According to ML-r2SCAN, Ni3CoTi2 [Cmmm, orthorhombic] has a bare plasma frequency ω_pl of 3.27 eV.
At the ML-r2SCAN level, Ir2RhMo [Ama2, orthorhombic] shows a bare plasma frequency ω_pl of 4.74 eV.
At the ML-r2SCAN level, Pd9V2Ti [P4/mmm, tetragonal] shows a bare plasma frequency ω_pl of 2.85 eV.
According to ML-r2SCAN, Y4Ni3Sn4 [R3] has a bare plasma frequency ω_pl of 2.14 eV.
At the ML-r2SCAN+U level, NiCo2RhO6 [R3] shows a bare plasma frequency ω_pl of 1.25 eV.
At the ML-r2SCAN level, ordered Ba0.5Sr0.5In3 [P-6m2, hexagonal] shows a bare plasma frequency ω_pl of 4.04 eV.
According to ML-r2SCAN, Hg2Ga3 [Pnma, orthorhombic] has a bare plasma frequency ω_pl of 6.05 eV.
At the ML-r2SCAN level, Au2In3Zn [Pmc21, orthorhombic] shows a bare plasma frequency ω_pl of 6.24 eV.